monoclinic ZrTi2NbN4 [P2/m] by ML-r²SCAN → interband ε2 at 1.5 eV 6.3
monoclinic RhBa2Bi2 [C2/m] by ML-r²SCAN → lowest-energy plasmon 10.5 eV
monoclinic Ti2TaO2N [Pm] by ML-r²SCAN → luminous transmittance of a 10 nm thick film 26.9 %
rhombohedral Ca3Zn12Ga12Co2 [R-3m] by ML-r²SCAN → cohesive energy per atom 2.52 eV per atom
monoclinic BaNp(VO4)2 [C2/c] by ML-r²SCAN → conduction-band density-of-states effective mass 5.3 m₀
Nd2UO6 [Immm] by ML-r²SCAN → formation energy with SOC -3.70 eV per atom
orthorhombic BaCaH4(010) slab [Cmcm] by ML-r²SCAN → estimated surface gap 2.45 eV
orthorhombic GaRuS3 [Pnma] by ML-r²SCAN → density 4.41 g/cm3